A fitted model's guesses for materials that may not exist (not first-principles results).

compound & theory & remark & unrelaxed work of separation [J/m²] \\
\hline
Ag$_3$Tl gate electrode on amorphous ZrO$_2$ & ML-r2SCAN & a learned potential made the glass & 0.39 \\
MgZr on amorphous HfO2 & ML-r2SCAN & a learned potential made the glass & 2.18 \\
largely disordered Tl gate electrode on amorphous HfO$_2$ & ML-r2SCAN & a learned potential made the glass & 0.32 \\
crystalline Rh$_3$Nb gate electrode on amorphous HfO$_2$, with 7 O/nm² at the interface & ML-r2SCAN & a learned potential made the glass & 3.36 \\
largely disordered BaW gate electrode on amorphous HfO$_2$, with 4.5 O/nm² at the interface & ML-r2SCAN & a learned potential made the glass & 2.60 \\
crystalline RuTc on amorphous ZrO2 & ML-r2SCAN & a learned potential made the glass & 2.07 \\
crystalline Sc$_3$Zr gate electrode on amorphous Al$_2$O$_3$ & ML-r2SCAN & a learned potential made the glass & 4.60 \\
crystalline Zr$_3$W gate electrode on amorphous HfO$_2$ & ML-r2SCAN & a learned potential made the glass & 3.71 \\
HfZr gate electrode on amorphous Al$_2$O$_3$, with 7 O/nm² at the interface & ML-r2SCAN & a learned potential made the glass & 2.49 \\
Au3Zr on amorphous SiO2 & ML-r2SCAN & a learned potential made the glass & 0.48 \\
Rh3Sn on amorphous ZrO2 & ML-r2SCAN & a learned potential made the glass & 1.09 \\
CaRu gate electrode on amorphous Al$_2$O$_3$ & ML-r2SCAN & a learned potential made the glass & 2.15 \\
crystalline Ti$_3$Os gate electrode on amorphous HfO$_2$ & ML-r2SCAN & a learned potential made the glass & 4.26 \\
IrBa gate electrode on amorphous SiO$_2$ & ML-r2SCAN & a learned potential made the glass & 1.90 \\
crystalline NiSiN$_2$ gate electrode on amorphous Al$_2$O$_3$, with 2 O/nm² at the interface & ML-r2SCAN & a learned potential made the glass & 2.66 \\
crystalline TiN gate electrode on amorphous HfO$_2$ & ML-r2SCAN & a learned potential made the glass & 1.80 \\